Task: estimate the ML-r2SCAN+U result for tetragonal NiAgAuSO (P4mm, tetragonal).
Answer: effective mass (holes) 0.81 m_0

Task: estimate the ML-hybrid DFT (HSE06) result for monoclinic LiSrGaN2(102) (P21/c, monoclinic) (from the bulk band edges).
Answer: ionization potential 3.42 eV

Task: estimate the ML-hybrid DFT (HSE06) result for interstitial F in CsMgF3 (Pm-3m) (remark: further charges may be stable).
Answer: charge-state transition level (-1/0) referenced to the VBM 3.22 eV

Task: estimate the ML-DFT (r2SCAN) result for the Re3Cr/amorphous Al2O3 interface (remark: a learned potential made the glass; this method failed a lab check).
Answer: gate electrode EWF 4.22 eV

Q: What does ML-r2SCAN+rVV10 give for Pt(100)/HfSe2 monolayer?
A: The unrelaxed work of adhesion is 1.46 J/m².

Q: What does ML-DFT (r2SCAN) give for monoclinic CaZnTi2O6 (C2/c, monoclinic)?
A: The effective mass (holes) is 2.73 m_0.

Task: estimate the ML-DFT (r2SCAN) result for monoclinic Sc2Al3Pd5Pt2Au4 (P21/m, monoclinic).
Answer: formation energy per atom -0.79 eV per atom

Task: estimate the ML-DFT (r2SCAN) result for the (102) surface of Pt3Al (P4/nmm).
Answer: E_surf 1.89 J/m²